Calculated results with some random noise added

Calculations on an Al(Hf)-H(i) pair in HfO2 (hafnium(IV) oxide) (Pca2_1) with approximate hybrid DFT (HSE06) yield a binding energy of the complex for neutral defects (> 0 is attractive) of 5.29 eV.